All results below come from a machine-learned surrogate that estimates what the named method would give; none is a calculation or measurement. Some random noise has been added.

For a system consisting of Pd(111) in contact with rock salt-type NbN(001) across an interface containing 1/3 ML of B (remark: this method has passed no lab check, and failed one on pairs that react), the ML-r2SCAN+rVV10 film-substrate work of separation (including relaxation, with the impurity remaining on the surface where it is more stable) is 2.58 J/m².
Checked the ML-HSE06 binding energy (cost of moving the two defects far apart, all species neutral) for the N-on-Se substitution next to an interstitial C atom in ZnSe (F-43m) and got 4.2 eV.
For the binding energy for zinc-blende GaSb containing the Sb monovacancy and Ca substituting for Ga as nearest neighbours (remark: all defects neutral), the ML-HSE06 value is 2.1 eV.
For a system consisting of Cu(111) on β-gallia-type Ga2O3(010) with Al at an areal density of 3.6 nm^-2 where the two meet (remark: not checked against measurements), the ML-r2SCAN relaxed work of separation (cost per unit area of detaching the film, with the impurity on the more favourable face) is 1.43 J/m².
For reference, the ML-HSE06 pairing energy (isolated neutral defects minus neutral pair, positive if bound) for a pair of adjacent defects in SiGe, ordered as zinc blende (the real alloy is random) comprising a single Sr atom replacing Ge and one H atom in an interstitial position is 2.5 eV.
We report the ML-HSE06 pair binding strength (energy by which the neutral pair lies below its separate neutral constituents) for a single As atom replacing Hf as a nearest neighbour of a single Re atom replacing Hf in monoclinic HfO2 as 5.0 eV.
